MnAlGe on an AlAs(001) substrate by ML-DFT (r2SCAN) => interface energy 1.55 J/m2
VSi₂ on a 3C-SiC(100) substrate by ML-DFT (r2SCAN) => interface energy 2.66 J/m2
Ti on a Cd₂SeTe(110) substrate by ML-DFT (r2SCAN) => interface energy -0.35 J/m2
ZrCo on a BAs(001) substrate by ML-DFT (r2SCAN) => interface energy 0.36 J/m2
VNi2 on Ge(111) by ML-DFT (r2SCAN) => interface energy 0.53 J/m2
α-FeSi₂ on a CdS(10-10) substrate by ML-DFT (r2SCAN) => interface energy 1.73 J/m2
TiRh₃ on a ZnTe(110) substrate by ML-DFT (r2SCAN) => interface energy 0.71 J/m2
Rh₂Sn on a Si(100) substrate by ML-DFT (r2SCAN) => interface energy -0.77 J/m2
HfB2 on Si(111), with segregated Ba by ML-DFT (r2SCAN) => interface energy 1.66 J/m2
TaNi₃ on a ZnTe(110) substrate by ML-DFT (r2SCAN) => interface energy 1.29 J/m2
TaV₂ on a Si(111) substrate, with segregated Zr by ML-DFT (r2SCAN) => interface energy -0.21 J/m2
ZrNi on a H-terminated diamond(111) substrate by ML-DFT (r2SCAN) => interface energy 0.73 J/m2
VB on a BeTe(001) substrate by ML-DFT (r2SCAN) => interface energy 2.55 J/m2
W on an InGaAs₂(001) substrate by ML-DFT (r2SCAN) => interface energy 1.85 J/m2
Cd on a GaN(000-1) substrate by ML-DFT (r2SCAN) => interface energy 1.25 J/m2
YSn₃ on a 6H-SiC(0001) substrate by ML-DFT (r2SCAN) => interface energy 1.21 J/m2
PtAl2 on diamond(111) by ML-DFT (r2SCAN) => interface energy 3.43 J/m2
Ru₂Si on an InP(110) substrate by ML-DFT (r2SCAN) => interface energy 0.79 J/m2
HfPd3 on Si(111), with segregated Zn by ML-DFT (r2SCAN) => interface energy 0.83 J/m2
Ni₅Ga₃ on a Si(100) substrate, with segregated Pd by ML-DFT (r2SCAN) => interface energy 0.25 J/m2
YPt₃ on a SiGe(100) substrate by ML-DFT (r2SCAN) => interface energy -0.35 J/m2
NbIr on an InP(100) substrate by ML-DFT (r2SCAN) => interface energy 0.52 J/m2
ScCo2 on ZnO(0001) by ML-DFT (r2SCAN) => interface energy -3.78 J/m2
Zr₃In on a Ge(100) substrate by ML-DFT (r2SCAN) => interface energy -0.52 J/m2